Estimates for ideal, clean interfaces

TaC(100) on top of Rh2S3(100) was studied in estimated r²SCAN+rVV10 (remark: this method failed a lab check: work of separation), where its interfacial work of separation equals 1.5 J/m^2.